We used a machine-learned model to estimate what the named method would give for every value below; these are not calculations or measurements. Some random noise has been added.

For a system consisting of a substitutional Sb atom at the junction of K and Si(001) (remark: an idealized interface), the estimated r2SCAN interface segregation energy (referenced to the dopant inside the semiconductor, negative if the best interface site attracts it) is about -1.47 eV.
Going by estimated r2SCAN, the segregation energy per atom (most stable interface position minus a position inside the semiconductor) for a single B atom replacing Si at the junction of Ta2Ni and Si(001) (remark: an idealized interface) should be -0.7 eV.
Our estimated r2SCAN estimate of the energy of segregation (dopant at the optimal interface site minus dopant in the semiconductor) for the Cr_i defect at the interface between amorphous CaO and Si(001) (remark: an idealized interface; a learned potential made the glass) is 0.2 eV.
Question: For a single Zn atom replacing Si at an interface site in the Lu3Si5 (AlB2 type with ordered vacancies)/Si(111) stack (remark: an idealized interface), what is the segregation energy per dopant atom in estimated r2SCAN? Answer: -1.5 eV.
The estimated r2SCAN prediction for the dopant segregation energy (best interface site relative to the semiconductor interior, negative if the interface is preferred) of a single Al interstitial sitting between the Zr5Ge3 film and the Si(111) surface (remark: an idealized interface) is -2.6 eV.
With the estimated r2SCAN functional, the best-site segregation energy (interface minus semiconductor interior) for substitutional Bi on the Si site at the interface that Si(001) forms with Na (remark: an idealized interface) works out to -2.87 eV.
Within the estimated r2SCAN approximation, the segregation energy for a single Cl interstitial at the interface that Si(111) forms with ZrW2 (remark: an idealized interface) takes the value about -3.3 eV.
The short answer is that the estimated r2SCAN dopant segregation energy (positive if the dopant prefers the semiconductor interior to every interface site) for an interface between amorphous Hf0.7Al0.3O1.59N0.18 and SiGe(001) containing a single Mo interstitial (remark: an idealized interface; a learned potential made the glass) is about 0.21 eV.
The estimated r2SCAN result for the dopant segregation energy (best interface site relative to the semiconductor interior, negative if the interface is preferred) of WNi4 (relaxed from COD 1523560) on Si(111) with the Ag_i defect at the interface (remark: an idealized interface) is about -1.71 eV.
With the estimated r2SCAN functional, the energy of segregation (dopant at the optimal interface site minus dopant in the semiconductor) for one Ta atom in an interstitial position at the Si(111) face beneath a layer of Hf5Si3 (Mn5Si3 type) (remark: an idealized interface) works out to -2.98 eV.
Question: For the Cl interstitial at the plane of contact between VIr3 (relaxed from COD 1538096) and Ge(001) (remark: an idealized interface), what is the segregation energy per dopant atom in estimated r2SCAN? Answer: about -1.73 eV.
Within the estimated r2SCAN approximation, the dopant segregation energy (best interface site relative to the semiconductor interior, negative if the interface is preferred) for Pb on Si(001) with the Ga-on-Si substitution at the interface (remark: an idealized interface) takes the value -0.6 eV.
Within estimated r2SCAN, the segregation energy (energy change on moving the dopant from inside the semiconductor to its most stable interface site) for substitutional B placed at the TiAl3-on-Ge(001) interface (remark: an idealized interface) comes to -0.5 eV.
